Approximate values from a learned model for possibly hypothetical materials.

Cs2MgO3 (space group Cmce); ML-r2SCAN+U and HSE06; optical polarizability: 11.7 Å³ per formula unit